triclinic CrCuTeF$_{5}$ (P1) by ML-r2SCAN+U and HSE06 → hydrostatic piezoelectric strain coefficient (magnitude) 14.7 pC/N
ZnGaMoF5 (P1) by ML-r2SCAN+U and HSE06 → hydrostatic piezoelectric strain coefficient (magnitude) 13.3 pC/N
Cu4HfTe4 (I-42m) by ML-r2SCAN → hydrostatic piezoelectric strain coefficient (magnitude) 0.0 pC/N
orthorhombic CdRaI$_{2}$O$_{7}$ (Ama2) by ML-r2SCAN → hydrostatic piezoelectric strain coefficient (magnitude) 6.1 pC/N